Surrogate-model predictions

[estimated hybrid DFT (HSE06)] hafnium zirconate in Pc, Zn_{Zr}-Ta_{Hf} complex, chemically ordered alloy: binding energy (positive if they attract) (between neutral defects) = 4.04 eV
[ML-hybrid DFT (HSE06)] wurtzite ZnO in P63mc, Y on Zn's site next to Y on Zn's site: binding energy (positive if they attract) (Y_Zn(+1) + Y_Zn(+1) → Y_Zn–Y_Zn(+2)) = -0.44 eV
[estimated hybrid DFT (HSE06)] indium gallium zinc oxide in P2/m, V_{In}-Cd_{In} complex, chemically ordered alloy: binding energy (positive if they attract) (Cd_In(0) + v_In(0) → Cd_In–v_In(0)) = 0.83 eV
[estimated hybrid DFT (HSE06)] HfO2 in Pca21, vacancy of Hf next to interstitial O: binding energy (positive if they attract) (between neutral defects) = 2.22 eV
[estimated hybrid DFT (HSE06)] bixbyite diindium trioxide, W_{In}-Hf_{In} complex: binding energy (positive if they attract) (Hf_In(+1) + W_In(+3) → Hf_In–W_In(+4)) = -0.91 eV
[ML-predicted hybrid DFT (HSE06)] cubic scandium sesquioxide in Ia-3, Sb_{Sc}-C_{Sc} complex: binding energy (positive if they attract) (C_Sc(-3) + Sb_Sc(0) → C_Sc–Sb_Sc(-3)) = 1.55 eV
[estimated hybrid DFT (HSE06)] hexagonal lanthanum sesquioxide, Co_{i}-In_{La} complex: binding energy (positive if they attract) (In_La(0) + Co_i(0) → In_La–Co_i(0)) = 0.51 eV
[surrogate hybrid DFT (HSE06)] rutile tin(IV) oxide, Se_{O}-Ga_{Sn} complex: binding energy (positive if they attract) (Fermi level at the conduction band's bottom) = 0.47 eV
[ML-hybrid DFT (HSE06)] elemental silicon, Zn_{Si}-Ti_{Si} complex: binding energy (positive if they attract) (Ti_Si(0) + Zn_Si(-1) → Ti_Si–Zn_Si(-1)) = 0.58 eV
[ML-hybrid DFT (HSE06)] gallium mononitride, Mn_{Ga}-La_{Ga} complex: binding energy (positive if they attract) (La_Ga(0) + Mn_Ga(-1) → La_Ga–Mn_Ga(-1)) = 0.14 eV
[estimated hybrid DFT (HSE06)] 2H-moly disulfide in P63/mmc, V_{S}-Sn_{Mo} complex: binding energy (positive if they attract) (between neutral defects) = 0.76 eV
[ML-predicted hybrid DFT (HSE06)] beta-trisilicon tetranitride in P63/m, O_{i}-K_{Si} complex: binding energy (positive if they attract) (K_Si(+1) + O_i(0) → K_Si–O_i(+1)) = 2.07 eV